Estimates for ideal, clean interfaces

Task: estimate the surrogate r2SCAN+rVV10 result for P63/mcm Zr5Si3(10-10) on F-43m GaN(110) (remark: this method failed a lab check: work of separation).
Answer: work of separation 3.5 J/m2

Task: estimate the surrogate r2SCAN+rVV10 result for a Hf3Al3C5(0001)/SiO2(101) (I-42d) junction (remark: this method failed a lab check: work of separation).
Answer: work of separation 2.7 J/m2

Task: estimate the surrogate r2SCAN+rVV10 result for a Cu2GeTe3(010)/HoRh(110) junction.
Answer: work of separation 1.8 J/m2

Task: estimate the surrogate r2SCAN+rVV10 result for a LaOF(100)/CuInSe2(110) junction.
Answer: work of separation 1.1 J/m2

Task: estimate the surrogate r2SCAN+rVV10 result for an IrSb3(110)/SrAl4O7(001) junction.
Answer: work of separation 1.3 J/m2

Q: What does surrogate r2SCAN+rVV10 give for a Bi(0001)/YAg(111) junction?
A: The work of separation is 1.8 J/m2.

Task: estimate the surrogate r2SCAN+rVV10 result for La(111)/CaMoO4(001) (scheelite structure) (remark: this method failed a lab check: a work of adhesion's change between two substrates).
Answer: work of separation 1.9 J/m2

Task: estimate the surrogate r2SCAN+rVV10 result for a LiB3O5(100)/ferroelectric orthorhombic HfO2(110) junction.
Answer: work of separation 1.6 J/m2